# Machine-learning estimates for materials that may not exist (not simulated directly)

ML-r2SCAN+rVV10 run on S22Ag24N4NiO8 (P-1), neutral vacancy on the oxygen sublattice, under oxygen-rich conditions finished: formation energy E_f = 1.53 eV
ML-HSE06 run on Na2PbCl6 (R-3), interstitial hydrogen atom (remark: further charges may be stable) finished: (+/0) CTL above the VBM = 2.31 eV
ML-HSE06 run on RuPtAs6 (C2/m) finished: predicted band gap = 0.06 eV
ML-r²SCAN run on Mg4Pt2AlGe (P-6m2) finished: Drude plasma energy ħΩ_p = 4.72 eV
ML-r2SCAN+rVV10 with HSE06 band edges run on laurionite-type Ba(OH)I, lanthanum at the barium position, at the defect's most favorable μ limit (remark: further charges may be stable) finished: formation energy for E_F in the middle of the band gap = 0.81 eV
ML-r2SCAN+rVV10 run on BaSe3(100) with a SrNiF6(10-10) overlayer (remark: this method failed a lab check) finished: interface separation energy = 0.94 J m-2
ML-r²SCAN run on MgZr5Ga3BiP2 (C222) finished: predicted band gap = 0.00 eV
ML-r2SCAN+U run on RbCaGaF6 (C2) finished: E_form = -3.41 eV atom⁻¹
ML-r²SCAN run on crystalline MoTaN2/a-Al2O3, with 7 O/nm² at the interface (remark: a learned potential made the glass) finished: W_sep (unrelaxed) = 3.49 J m-2
ML-r2SCAN+rVV10 run on Ta0.71Ba0.2Ge0.09O2.15 glass (remark: a learned potential made the glass) finished: mass density ρ_m = 6.98 g/cm³
ML-r2SCAN on a learned potential's paths run on Mg2PbO4 (R-3), magnesium vacancy diffusion, ion charge: 2, path: the easiest finished: activation barrier for hopping = 1.03 eV
ML-r2SCAN+rVV10 run on BL CrTe2 (remark: this method failed a lab check) finished: separation work = 0.509 J m-2